## Ag<sub>2</sub>BeGeSe<sub>4</sub> (space group I-4, no. 82)
ML-r2SCAN, without spin-orbit coupling, over all directions results
mean electron effective mass: 0.155 m_e

## Bi<sub>3</sub>Br<sub>2</sub>ISr<sub>6</sub> (space group Cm, no. 8)
ML-r2SCAN+rVV10 results
mean electron effective mass: 0.33 m_e